Learned estimates of DFT results for materials that may not exist (not first-principles results):

Calculations on amorphous Se0.81Zr0.15Sb0.04 with ML-r2SCAN+rVV10 (remark: a learned potential made the glass) yield a Young's modulus of 19.5 GPa.
Calculations on P63/mmc Ti(10-10) on R-3m TlBiTe2(10-14) with ML-r2SCAN+rVV10 with HSE06 band edges (remark: this method failed a lab check) yield an electron barrier of -0.23 eV.
Calculations on amorphous silicon zirconium hafnium oxynitride (Si0.44Zr0.31Hf0.25O1.405N0.396) with ML-r2SCAN+rVV10 (remark: a learned potential made the glass) yield a Young's modulus of 122 GPa.
With ML-r²SCAN, we obtain for triclinic BaBi6O4(PO4)4 (#2) a bulk modulus of 65 GPa.
With ML-r2SCAN+U, we obtain for SnTa4Nb4O21 (P2/c) a bulk modulus of 129 GPa.
With ML-r2SCAN and r2SCAN+rVV10, we obtain for tetragonal LiBa4Sb3O (#140) a static permittivity of 16.6.
Calculations on cubic ScInPdZn (#216) with ML-r²SCAN yield a plasma frequency of 4.94 eV.
Calculations on tetragonal NaTlSe2(1 1 0) surface (#122) with ML-RPBE yield an adsorption energy of OH by RPBE of 0.97 eV.
With ML-r2SCAN+rVV10 with HSE06 band edges, we obtain for the orthorhombic Bi2O2S (021)/rhombohedral KPrO2 (0001) interface (remark: 4f levels left out) a valence offset (film less substrate) of -0.19 eV.
Calculations on orthorhombic barium metatantalate (#62) (at 300 K) with ML-r²SCAN yield an isotopically pure lattice thermal conductivity of 4.0 W/(m K).
With ML-r2SCAN+rVV10, we obtain for amorphous Si0.55Ca0.45Ox (remark: a learned potential made the glass) a Young's modulus of 71 GPa.
Calculations on monoclinic PbEuF7 (#13) with ML-r²SCAN yield an energy of formation of -2.95 eV per atom.